Neural-network predictions for known or invented materials.

## NaRhF5 [C2/c]
ML-hybrid DFT (HSE06) results
estimated band gap: 2.43 eV

## Cu4SiP10 [R3m]
ML-hybrid DFT (HSE06) results
estimated band gap: 0.80 eV

## BaZrF6 [R-3m]
an ML model of an optimally tuned hybrid with spin-orbit coupling results
estimated band gap: 11.18 eV

## LiLaSn2O6 [P-3c1]
ML-hybrid DFT (HSE06) results
estimated band gap: 4.64 eV

## Er2Mg7Cd7Te14S3 [Cmcm]
ML-hybrid DFT (HSE06) results
remark: 4f levels left out
estimated band gap: 2.14 eV

## Na2MgSnS4 [I-4]
ML-hybrid DFT (HSE06) results
estimated band gap: 3.57 eV

## Sc9GeTe13S [Pca21]
ML-hybrid DFT (HSE06) results
estimated band gap: 0.00 eV

## Ca2LaAgS4 [P2/m]
ML-hybrid DFT (HSE06) results
estimated band gap: 2.15 eV